{"compound": "CrAgB4", "space_group": "P6/mmm, hexagonal", "method": "ML-DFT (r2SCAN)", "small-sphere absorption in water over the 400–700 nm range [μm²/μm³]": 15}
{"compound": "NbInLa6", "space_group": "P4/mmm, tetragonal", "method": "ML-DFT (r2SCAN)", "small-sphere absorption in water over the 400–700 nm range [μm²/μm³]": 15}